Estimated by a model fitted to DFT

1. film of MgAl2Se4(0001) on Ca3GeO(110): surrogate r2SCAN+rVV10 W_sep 0.43 J m-2
2. film of TaRu(111) on NbBO4(110): surrogate r2SCAN+rVV10 (remark: this method failed a lab check: work of separation) W_sep 2.37 J m-2
3. CuPd(110) on BaO(001) (rock salt structure): surrogate r2SCAN+rVV10 (remark: this method failed a lab check: a work of adhesion's change between two substrates) W_sep 1.02 J m-2
4. film of gallium(100) on indium monosulfide (010): surrogate r2SCAN+rVV10 (remark: this method failed a lab check: work of separation) W_sep 0.92 J m-2
5. film of HfRu(100) on orthorhombic barium titanate (100): surrogate r2SCAN+rVV10 (remark: this method failed a lab check: work of separation) W_sep 2.87 J m-2
6. film of vanadium phosphide (10-10) on calcium magnesium nitride (0001): surrogate r2SCAN+rVV10 (remark: this method failed a lab check: work of separation) W_sep 0.99 J m-2
7. film of copper(100) on beryllium selenide (100): surrogate r2SCAN+rVV10 (remark: this method failed a lab check: work of separation) W_sep 1.55 J m-2
8. P42/mnm TaO2(100) on I4/mmm TiGa3(001): surrogate r2SCAN+rVV10 W_sep 1.8 J m-2
9. cubic perovskite-structured SrVO3(110)–zirconium(0001) interface: surrogate r2SCAN+rVV10 (remark: this method has passed no lab check, and failed one on pairs that react) W_sep 3.1 J m-2
10. film of potassium selenide (111) on aluminum phosphate (0001): surrogate r2SCAN+rVV10 W_sep 1.43 J m-2
11. film of tin(110) on LiTl(111): surrogate r2SCAN+rVV10 W_sep 1.33 J m-2
12. Pmmn Cu3Sn(001) on Fm-3m LiI(100): surrogate r2SCAN+rVV10 (remark: this method failed a lab check: work of separation) W_sep 0.3 J m-2
13. Fm-3m Ni(110) on Pbcn MgNb2O6(010): surrogate r2SCAN+rVV10 (remark: this method failed a lab check: work of separation) W_sep 1.71 J m-2
14. Fm-3m KCl(100) on Immm Rb2PtS2(001): surrogate r2SCAN+rVV10 W_sep 0.29 J m-2
15. film of chromia(0001) on tellurium trioxide (0001): surrogate r2SCAN+rVV10 W_sep 1.49 J m-2
16. film of tantalum iridium telluride (001) on Sr3GaN3(0001): surrogate r2SCAN+rVV10 (remark: this method failed a lab check: work of separation) W_sep 0.55 J m-2